Estimated by a model fitted to DFT

Compound; Space group; Case; Functional; Remark; Result
4H-SiC; P63mc; B on Si's site next to Mg on C's site; ML-predicted hybrid DFT (HSE06); shallow levels aren't counted; charge-state transition level (-3/-2) referenced to the VBM 3.07 eV
α-aluminum oxide; -; antimony replacing aluminum paired with a sodium interstitial defect (Sb_{Al}–Na_{i}); estimated hybrid DFT (HSE06); shallow levels aren't counted; charge-state transition level (+1/+3) referenced to the VBM 4.06 eV